Within ML-r²SCAN with HSE06's shift, amorphous Si97Mg3 oxynitride with 12% N (remark: a learned potential made the glass; this method failed a lab check) is found to have an estimated Tauc gap of 6.34 eV.
non-crystalline Zn22.6Ga12.7W5.7O58.9 was studied in ML-r²SCAN with HSE06's shift (remark: a learned potential made the glass; this method failed a lab check), where its estimated Tauc gap equals 3.60 eV.
Within ML-r²SCAN with HSE06's shift, non-crystalline Ti21.9Ca17.2O60.9 (remark: a learned potential made the glass; this method failed a lab check) is found to have an estimated Tauc gap of 4.48 eV.
Within ML-r²SCAN with HSE06's shift, non-crystalline Nb25.1Zr4.1O70.8 (remark: a learned potential made the glass; this method failed a lab check) is found to have an estimated Tauc gap of 4.18 eV.
amorphous Sb24Bi13Ga5Te58 was studied in ML-r²SCAN with HSE06's shift (remark: a learned potential made the glass; this method failed a lab check), where its estimated Tauc gap equals 0.74 eV.
Within ML-r²SCAN with HSE06's shift, non-crystalline Zr15.2Ti10.6Nb6.5O67.7 (remark: a learned potential made the glass; this method failed a lab check) is found to have an estimated Tauc gap of 4.23 eV.
Within ML-r²SCAN with HSE06's shift, non-crystalline (B0.78Sc0.12Al0.1)2O3 (remark: a learned potential made the glass; this method failed a lab check) is found to have an estimated Tauc gap of 6.67 eV.
Within ML-r²SCAN with HSE06's shift, non-crystalline Si28.6Ge12.3O13.6N45.5 (remark: a learned potential made the glass; this method failed a lab check) is found to have an estimated Tauc gap of 4.06 eV.
Within ML-r²SCAN with HSE06's shift, non-crystalline germanium-selenium (58 at.% Ge and 42 at.% Se) (remark: a learned potential made the glass; this method failed a lab check) is found to have an estimated Tauc gap of 0.61 eV.
Within ML-r²SCAN with HSE06's shift, non-crystalline Sn22.9Hf6.5Al2.4In2.4O65.9 (remark: a learned potential made the glass; this method failed a lab check) is found to have an estimated Tauc gap of 2.86 eV.
non-crystalline gallium-arsenic-tellurium (13 at.% Ga, 4 at.% As and 83 at.% Te) was studied in ML-r²SCAN with HSE06's shift (remark: a learned potential made the glass; this method failed a lab check), where its estimated Tauc gap equals 0.62 eV.
Within ML-r²SCAN with HSE06's shift, non-crystalline gallium-germanium-selenium (27 at.% Ga, 42 at.% Ge and 31 at.% Se) (remark: a learned potential made the glass; this method failed a lab check) is found to have an estimated Tauc gap of 0.83 eV.
amorphous Ge38Sn13Se33Te16 was studied in ML-r²SCAN with HSE06's shift (remark: a learned potential made the glass; this method failed a lab check), where its estimated Tauc gap equals 0.60 eV.
Within ML-r²SCAN with HSE06's shift, amorphous In18Al13Se69 (remark: a learned potential made the glass; this method failed a lab check) is found to have an estimated Tauc gap of 1.52 eV.
Within ML-r²SCAN with HSE06's shift, non-crystalline Si15.2Al10.8Ta7.8O66.2 (remark: a learned potential made the glass; this method failed a lab check) is found to have an estimated Tauc gap of 5.17 eV.
non-crystalline Ta17.5Sc13.2Lu2.3O67 was studied in ML-r²SCAN with HSE06's shift (remark: a learned potential made the glass; this method failed a lab check), where its estimated Tauc gap equals 4.87 eV.